Estimated by a model fitted to DFT

estimated r2SCAN+rVV10 predicts that LaSb(100)/HfB2(0001) has a work of separation of 2.6 J/m².
estimated r2SCAN+rVV10 predicts that AlO2H(100)/La2Si2O7(001) has a work of separation of 0.9 J/m².